Surrogate-model predictions

Calculations on Mo_i migration in zirconium oxide ZrO2 (No. 14) (monoclinic, 3+ charge state) with surrogate hybrid DFT (HSE06) yield a migration barrier of 2.49 eV.
With ML-predicted hybrid DFT (HSE06), we obtain for vacancy-assisted diffusion of substitutional Sn on Si sites in SiC (No. 216) (3C, neutral charge state) a migration barrier of 5.48 eV.
With surrogate DFT (r2SCAN), we obtain for W_i migration in yttrium oxide Y2O3 (No. 206) (bixbyite, neutral charge state) a migration barrier of 1.92 eV.
Calculations on Bi_i migration in zinc telluride ZnTe (1+ charge state) with estimated DFT (r2SCAN) yield a migration barrier of 0.94 eV.
Calculations on Cr_i migration in hafnium oxide HfO2 (No. 29) (polar orthorhombic, 2+ charge state) with ML-DFT (r2SCAN) yield a migration barrier of 2.64 eV.
With estimated DFT (r2SCAN), we obtain for Ru_i migration in HfSiO4 (No. 141) (zircon-type, 4+ charge state) a migration barrier of 1.67 eV.
With surrogate hybrid DFT (HSE06), we obtain for vacancy-assisted diffusion of substitutional Fe on Ge sites in GeO2 (No. 136) (rutile, neutral charge state) a migration barrier of 3.25 eV.
Calculations on vacancy-assisted diffusion of substitutional Re on Zn sites in zinc sulfide ZnS (No. 216) (zinc-blende, 2- charge state) with estimated hybrid DFT (HSE06) yield a migration barrier of 1.67 eV.
Calculations on As migration by the interstitial mechanism in LaAlO3 (R-3c) (rhombohedral, charge +5) with ML-DFT (r2SCAN) yield a migration barrier of 2.92 eV.
Calculations on N_i migration in BAs (No. 216) (zinc-blende, 3+ charge state) with ML-DFT (r2SCAN) yield a migration barrier of 1.69 eV.
Calculations on vacancy-assisted diffusion of substitutional Lu on Ti sites in titanium oxide TiO2 (No. 136) (rutile, 5- charge state) with estimated DFT (r2SCAN) yield a migration barrier of 2.2 eV.
With ML-estimated DFT (r2SCAN), we obtain for vacancy-assisted diffusion of substitutional Se on O sites in beryllium oxide BeO (No. 186) (wurtzite, 2+ charge state) a migration barrier of 3.05 eV.
With estimated hybrid DFT (HSE06), we obtain for C migration by the interstitial mechanism in Ge (Fd-3m) (diamond-cubic, charge -2) a migration barrier of 0.73 eV.
Calculations on vacancy-assisted diffusion of substitutional Pd on C sites in tantalum carbide TaC (No. 225) (rock-salt) with ML-estimated DFT (r2SCAN) yield a migration barrier of 4.09 eV.
Calculations on vacancy-assisted diffusion of substitutional F on As sites in gallium arsenide GaAs (1+ charge state) with ML-estimated DFT (r2SCAN) yield a migration barrier of 2.56 eV.
Calculations on Pd_i migration in Si (2+ charge state) with estimated hybrid DFT (HSE06) yield a migration barrier of 0.66 eV.